Approximate values: calculated results with some random noise added.

For reference, the approximate HSE06 hybrid DFT binding energy (positive if they attract) (W_Hf(-1) + v_O(-1) → W_Hf–v_O(-2)) for W on Hf's site next to a vacancy of O in monoclinic HfO2 (P21/c) is 1.16 eV.
Modelling an antimony triiodide/Bi₂Te₂S van der Waals heterostructure (remark: this method failed a lab check: barrier for holes) with approximate r2SCAN+rVV10 with HSE06 band edges, one finds that the hole barrier from the lower sheet into the upper is about 1.1 eV.
At the approximate r2SCAN with HSE06 band edges level, the electron barrier for Zr₂Pd in contact with Ga₂AsP(001) (remark: this method failed its lab check) is about 1.11 eV.
[approximate r2SCAN (VASP, relaxed)] The segregation energy from the bulk for a substitutional antimony impurity at the a-Ti₀.₃₃(Si,Ge)0.67-on-Si₀.₅Ge₀.₅ contact (sample 4, atomic plane 3, Si site 2, first shell of 1 Ge and 3 Si) is about -0.3 eV.
Based on approximate PBE0, the transition level above valence band (+2/0) for a native O interstitial (Oᵢ) in A-type lanthanum oxide (remark: the host may rearrange around O_i(+2)) is estimated at 0.73 eV.
When the In₀.₅Al₀.₅As/In₀.₅Ga₀.₅As(001) heterojunction with an interfacial Te_As defect (impurity sheet density 1.44×10¹⁴ cm⁻²) is treated with approximate r2SCAN meta-GGA, the energy relative to the main interface site (in place of As, in the interior of In0.5Ga0.5As) is -0.02 eV.
Within the approximate r2SCAN meta-GGA approximation, the top of the highest hop in which the guest moves for vacancy-mediated Mg diffusion on the B sublattice in zinc blende boron nitride (F4̄3m, -4 charge state) (remark: The guest and the vacancy have formal charges of one sign, so they may repel, and be kept together only by the definition) takes the value 0.55 eV.
For the segregation energy from the bulk for the B-for-Si substitution in layer 1 of a-Ti₀.₅₀Si₀.₅₀/Si interface sample 14 (site 3, NN: 4 Ti + 2 Si), the approximate r2SCAN (VASP, relaxed, force limit: 0.01) value is about 0.62 eV.
